Neural-network predictions for known or invented materials (not first-principles results)

Crystal & Space group & Theory & ε2^inter(3 eV) \\
\hline
Sn₃Y₂Zn₂ & Cmcm & ML-r2SCAN & 18.6 \\
Al₆LaSr₂ & Immm & ML-r2SCAN & 13.9 \\
Ca₂Pt₄RaSc & Pm3̄m & ML-r2SCAN & 7.77 \\
Cd3Sn4Pt4Rh2 & C2/m & ML-r2SCAN & 11.1 \\